Estimates, from a fitted model

Columns: ML-estimated average volume per atom [Å³]; ML-estimated Debye temperature [kelvins]; ML-estimated bulk modulus [GPa]
Ni3 O4: 9.6 520 170
Al8 Ce1 Cu4: 15.7 440 110
MnSb₀.₉₆As₀.₀₄: 21 240 34
H3B5OTiN2: 10.6 510 42
tetragonal La2 O5 S2 Zr2 (I4/mmm): 17.3 400 120
I1 O3 Se1 Yb1: 18.5 230 45
cubic O3 Pb1 Ta1 (Pm3̄m): 13.3 340 180
F2 Mn2 O3 S1: 13.2 360 54